Estimates, from a fitted model

For each compound: ML-estimated bandgap [eV]; ML-estimated incompressibility [gigapascals]; ML-estimated coefficient of thermal conductivity [W/(m K)]; ML-estimated volume per atom [Å³ per atom]
Zn0.99Be0.01Te | 2.33 51 9 28.0
FeSi0.9Ge0.1P3O11 | 3.51 58 3.9 12.17
KAsNb2Se6 | 1.13 27.7 0.8 25.6
Al5In2F21 | 9.02 30.2 6.2 11.99
YHfAgS4 | 1.90 73 1.4 22.9
SrHgGeS4 (Ama2) | 3.03 40.8 0.76 24.6
Cs2CuCl2.89Br1.11 | 1.94 15.7 0.68 32.8
VAg18P4Br3O20 | 2.35 70 0.64 15.02
KTbSe2 | 3.02 39.2 2.7 29.0
Rb0.2Cs1.8KPCl6 | 3.48 13.3 0.41 32.1
Ag2CdSnS4 | 1.82 51 1.0 24.2
Cs2Sn2Cl3I3 (Pm-3m) | 1.88 19.1 0.61 39.8
Co2.6Ni0.4V2O8 | 1.98 124 3.0 11.14
Sc2GeBaSe6 | 1.52 44.8 0.9 25.8
Si0.8C0.2 | 1.12 130 53 15.41
Tl3In2Cl9 | 3.96 18.6 0.52 28.7
Ba2CaGd4Sb2O12 | 3.59 97 1.2 15.92
LuH4Br3O11 | 4.89 27.4 1.2 13.04
Zn2Tl2SnCu2Se6 | 1.20 37.9 0.55 24.7
Ca0.6Sr0.4N2 (Pnma) | 1.46 76 3.8 14.11
Rb2Hg3(SiTe4)2 | 1.49 17.3 0.37 35.1
LiDy2SnAs3O13 | 4.42 98 2.4 13.03
Ca4Nd2Nb2Sb2O9 | 1.32 96 1.8 16.65
Sr2Os3O9 | 0.06 137 3.4 13.38
Ba0.3Sr0.7ZrO3 | 5.23 152 3.4 14.13
KGeAs0.8P0.2 | 0.97 33.7 1.7 27.3
Nd2Lu3Ta5O20 | 4.79 167 2.3 12.55
Rb2PtI2Cl4 | 1.74 15.4 0.64 31.3
BaZrS0.52Se2.48 | 1.35 60 0.9 27.3
AgHg0.6Cd0.4AsSe3 | 1.38 33.8 0.32 24.5
CuW0.92Mo0.08O4 | 2.31 132 3.5 11.21
Ba0.98Sr0.02TeO3 (R3m) | 3.54 43.2 1.4 18.51